Approximate values: calculated results with some random noise added.

For the binding energy (positive if they attract) (Y_Ti(0) + H_i(+1) → Y_Ti–H_i(+1)) of the Y-H pair ($\mathrm{Y_{Ti}}$–$\mathrm{H_{i}}$) in anatase (TiO$_2$), approximate HSE06 yields 0.3 eV.
The valence offset (film less substrate) that approximate r2SCAN+rVV10 with HSE06 band edges assigns to K$_2$PdCl$_4$(001)/ferroelectric orthorhombic ZrO$_2$(100) is about 2.4 eV.
We report the approximate HSE06 binding energy (positive if they attract) (between neutral defects) for the Al-Sc pair ($\mathrm{Al_{Si}}$–$\mathrm{Sc_{Si}}$) in 4H-SiC as 0.7 eV.
Question: For the Cl-Mo pair ($\mathrm{Cl_{S}}$–$\mathrm{Mo_{W}}$) in tungstenite (WS$_2$) (P6$_3$/mmc) (remark: at or just beyond a band edge in HSE06), what is the transition level above valence band (0/-1) in approximate HSE06? Answer: 1.76 eV.
Question: For the B-C pair ($\mathrm{B_{C}}$–$\mathrm{C_{i}}$) in 4H-SiC (P6$_3$mc), what is the binding energy (positive if they attract) (between neutral defects) in approximate HSE06? Answer: about 2.76 eV.
For N on O's site next to a vacancy of O in HfSiO4 (I41/amd) (remark: the host may rearrange around N_O–v_O(+7); N_O–v_O(+7) may not be converged; the host may rearrange around N_O–v_O(+6); N_O–v_O(+6) may not be converged), the approximate HSE06 transition level below conduction band (+7/+6) is 6.91 eV.
Result for the Al-P pair ($\mathrm{Al_{Si}}$–$\mathrm{P_{Si}}$) in Si$_2$N$_2$O (Cmc2$_1$), approximate HSE06 level, metastable transition level above valence band (-1/-2): 4.29 eV.
For a system consisting of the Ge/Si(111) heterostructure with an interfacial Ge or Si atom replaced by Be (1.95×10¹⁴ atoms/cm²), the approximate r²SCAN segregation energy (from the interior of Ge) is 0.2 eV.
